Predictions of a model fitted to DFT for possibly hypothetical materials (not simulated directly):

## GdSm3V4O16 (C222)
ML-r²SCAN results
remark: without LO-TO splitting
highest zone-center phonon frequency: 911 cm-1